Zr0.78P0.22O2.11 glass | ML-r2SCAN with HSE06's shift (remark: a learned potential made the glass; this method failed a lab check) | estimated optical band gap (Tauc): 5.25 eV
tristrontium phosphate (space group P-3, No. 147) | ML-r²SCAN | clamped-ion dielectric permittivity ε(∞): 2.79
K2PdCl4(201) (P4/mmm) with a CaS(100) (Fm-3m) overlayer | ML-r2SCAN+rVV10 with HSE06 band edges | band offset VBM(CaS) − VBM(K2PdCl4): 1.74 eV
Tl3P (space group P6_3/mmc, No. 194) | ML-GGA-PBEsol | estimated band gap E_g: 0.00 eV
LaBi3TeO8 (space group Cm, No. 8) | ML-r²SCAN | electronic contribution to the dielectric constant from r2SCAN: 5.40
Mo5Ge3(110) (I4/mcm) contact to Cu2CdSnTe4(001) (I-42m) | ML-r2SCAN+rVV10 with HSE06 band edges (remark: this method failed a lab check) | electron Schottky barrier: 0.24 eV
IrMo–a-SiO2 interface | ML-r²SCAN (remark: a learned potential made the glass) | unrelaxed work of separation: 1.39 J/m2
columbite magnesium metaniobate, N-on-O substitution, in the growth that favours it most | ML-r2SCAN with HSE06 band edges (remark: further charges may be stable) | midgap formation energy: 2.09 eV
AgNbO3/BaxSr1−xZrO3 (x = 0.5), strained to Ba0.5Ca0.5Hf0.75Ge0.25O3 (001) | an ML model of a dielectric-dependent hybrid + spin-orbit coupling (remark: this method failed a lab check) | band offset CBM(Ba0.5Sr0.5ZrO3) − CBM(AgNbO3): 2.19 eV
Y5Si3–c-BN(110) interface | ML-r²SCAN | interface energy: 2.66 J/m2
Fd-3m Ge(110) on I-4 ZnIn2Te4(001), fit 2 | ML-r2SCAN+rVV10 (remark: this method failed a lab check) | work of separation (WoS): 0.94 J/m2
FeLu–a-HfO2 interface | ML-r²SCAN (remark: a learned potential made the glass; this method failed a lab check) | eWF: 3.33 eV
Sr-ended SrHfO3(101) covered by K(110) | ML-r2SCAN+rVV10 with HSE06 band edges | electron Schottky barrier: 1.82 eV
F-43m TaRuSb(110) on I4/mmm Sr2TiO4(001) | ML-r2SCAN+rVV10 (remark: this method failed a lab check) | work of separation (WoS): 1.41 J/m2
In0.4375Ga0.5625As/CdSe on InAs(001) | ML-HSE06 + spin-orbit coupling (remark: this method failed a lab check) | band offset CBM(CdSe) − CBM(In0.4375Ga0.5625As): 0.19 eV
AlxGa1−xN (x = 0.4375)/MgxZn1−xO (x = 0.375), strained to Al0.625Ga0.375N (0001) | ML-HSE06 + spin-orbit coupling (remark: this method failed a lab check) | band offset CBM(Mg0.375Zn0.625O) − CBM(Al0.4375Ga0.5625N): -0.42 eV
Ba2Te3O8 (space group C2/c), interstitial Te | ML-r2SCAN with HSE06 band edges (remark: further charges may be stable) | (−1/0) defect level above the top of the valence band: 2.96 eV
Mg3ZnAu8O16 (space group Pm, No. 6), temperature: 300 | ML-r²SCAN | direction-averaged phonon thermal conductivity of the isotopically pure crystal at 300 K from the Boltzmann transport equation with r2SCAN: 10.0 W m-1 K-1
Os(0001)/WSi2N4 monolayer contact | ML-r2SCAN+rVV10 with HSE06 band edges (remark: this method failed a lab check) | electron Schottky barrier: 1.63 eV
Mg3Hg2Se5 (space group Imm2) | ML-r²SCAN | electronic contribution to the dielectric constant from r2SCAN: 6.14
Sc3Se4Si4(121) surface (space group Immm, No. 71) | ML-r²SCAN | H2O adsorption energy using the regularized-restored SCAN (r²SCAN) functional: -0.90 eV
Y4TaNbSe5S5 (space group R-3m, No. 166) | ML-r2SCAN+rVV10 | estimated band gap E_g: 0.00 eV
Na2BaSnTe4 (space group I-42m, No. 121) | ML-r²SCAN | bulk modulus B: 21.0 GPa
La2Cr2Si2C(20-1) surface (space group C2/m, No. 12) | ML-r²SCAN | specific surface energy: 1.40 J/m2